ML-r²SCAN+rVV10 predicts that a neutral silver vacancy defect in Rb6Ag3V2SbTe12 (space group #9) (Ag-rich) has a formation energy of 0.86 eV.